Approximate values: calculated results with some random noise added.

Method: approximate r2SCAN (Ansatz, on VASP's structure); property: change in n-type Schottky barrier height; structure: S_Si at the a-Ti0.50(Si,Ge)0.50/Si0.5Ge0.5 contact (wide sample 5, layer 5, site 4, nearest neighbors: 4 Si); value: -0.54 eV.
At the approximate HSE06 level, the (+1/+3) CTL below the CBM for a N-for-O substitution neighboring a Mg-for-Ga substitution (NO–MgGa) in β-gallia (remark: Mg_Ga–N_O(+1) is lower with its parts further apart; Mg_Ga–N_O(+1) has rearranged away from the named sites; the host may rearrange around Mg_Ga–N_O(+1)) is about 2.53 eV.
With the approximate r2SCAN functional, the impurity-vacancy binding energy (positive for attraction) for the vanadium–vacancy pair moving on the Ni sublattice in fcc nickel (Fm-3m, cubic) works out to 0.03 eV.
System: Re solute in Rh at 500 K; functional: approximate r2SCAN; E_seg at the most stable site: 0.0 eV.
Q: What is the approximate HSE06 (−2/−1) CTL below the CBM for a Hf-for-Al substitution neighboring a Ge-for-Al substitution (HfAl–GeAl) in sapphire (aluminium oxide)? A: 1.0 eV.
Using approximate r2SCAN, we find that the change in the band discontinuities ΔE_v and ΔE_c (Al0.25Ga0.75As minus GaAs) for In replacing Al or Ga at the interface of Al0.25Ga0.75As grown on GaAs(001) (1.56 × 10¹⁴ atoms per square centimeter) is about 0.0 eV.
The approximate HSE06 result for the energy at the top of the highest solute-atom jump of Mg migration by the vacancy mechanism in Y2O3 (Ia-3, bixbyite, on Y's site, paired with a vacancy of Y, charge -4) (remark: The guest and the vacancy have formal charges of one sign, so they may repel, and be kept together only by the definition) is about 1.3 eV.
The approximate HSE06 functional places the pairing energy (isolated defects minus complex) for V_O^+2 + V_O^+2 -> (V_O-V_O)^+4 for an oxygen divacancy (VO–VO) in periclase (magnesia) at -1.50 eV.
The table lists the approximate r2SCAN vacancy formation energy for the Re–vacancy pair moving on the Cu sublattice in fcc copper (Fm-3m, cubic) (remark: The lowest form has the vacancy as far from the guest as the definition allows, so they may repel, and be kept together only by the definition) as about 1.35 eV.
For an interstitial hydrogen atom at the interface of In0.5Ga0.5P grown on (001)-oriented GaAs (1.56 × 10¹⁴ atoms per square centimeter), the E_rel of an interstitial in the GaAs interior vs. the main interface site expected from approximate r2SCAN is 0.18 eV.
What does approximate HSE06 + SOC give for the VBO (InP0.375Sb0.625 relative to InAs) of an InSb0.625P0.375/InAs heterostructure, pseudomorphic on GaSb(001)? about 0.45 eV.
For As on C's site next to O on C's site in C (Fd-3m) (remark: As_C–O_C(0) has rearranged away from the named sites), the approximate HSE06 (0/+1) CTL below the CBM is 3.4 eV.
